# Properties predicted by machine learning for known or invented materials (not first-principles results)

ML-r²SCAN run on GdYScSbO7 in Imma (remark: without LO-TO splitting) finished: highest-frequency Γ mode without LO–TO splitting = 778 cm-1
ML-r²SCAN run on UTi5Ni3S12 in R-3m (remark: without LO-TO splitting) finished: highest-frequency Γ mode without LO–TO splitting = 386 cm-1
ML-HSEsol run on Mg3HgS4 in P21/c (remark: without LO-TO splitting) finished: highest-frequency Γ mode without LO–TO splitting = 385 cm-1
ML-r²SCAN run on CaHfWO6 in P-31c (remark: without LO-TO splitting) finished: highest-frequency Γ mode without LO–TO splitting = 792 cm-1
ML-r²SCAN run on BeZrO3 in P21/c (remark: without LO-TO splitting) finished: highest-frequency Γ mode without LO–TO splitting = 908 cm-1
ML-r2SCAN+U run on Li2Co(CrO4)2 in I4/mmm (remark: without LO-TO splitting) finished: highest-frequency Γ mode without LO–TO splitting = 974 cm-1
ML-r2SCAN+U run on MnGeTeO6 in P-31c (remark: without LO-TO splitting) finished: highest-frequency Γ mode without LO–TO splitting = 716 cm-1
ML-r²SCAN run on Ra4Ti11O26 in P1 (remark: without LO-TO splitting) finished: highest-frequency Γ mode without LO–TO splitting = 872 cm-1
ML-r²SCAN run on Sr4AgSb3O12 in Im-3m (remark: without LO-TO splitting) finished: highest-frequency Γ mode without LO–TO splitting = 757 cm-1
ML-r²SCAN run on La2Y3In11Sn2Ru3 in I-4m2 (remark: without LO-TO splitting) finished: highest-frequency Γ mode without LO–TO splitting = 227 cm-1
ML-r²SCAN run on Rb15Gd3Bi2Sb10O30 in P-1 (remark: without LO-TO splitting) finished: highest-frequency Γ mode without LO–TO splitting = 748 cm-1
ML-r2SCAN+rVV10 run on cesium zirconate (Cs2ZrO3) in Ama2 (remark: without LO-TO splitting) finished: highest-frequency Γ mode without LO–TO splitting = 713 cm-1
ML-r²SCAN run on AgGdO2 in R-3m (remark: without LO-TO splitting) finished: highest-frequency Γ mode without LO–TO splitting = 598 cm-1
ML-r²SCAN run on MgTaON in P63mc (remark: without LO-TO splitting) finished: highest-frequency Γ mode without LO–TO splitting = 744 cm-1
ML-r2SCAN+rVV10 run on Bi3ScTe6 in R3m (remark: without LO-TO splitting) finished: highest-frequency Γ mode without LO–TO splitting = 207 cm-1
ML-r²SCAN run on ordered ZnGeSb0.5P1.5 in C2 (remark: without LO-TO splitting) finished: highest-frequency Γ mode without LO–TO splitting = 376 cm-1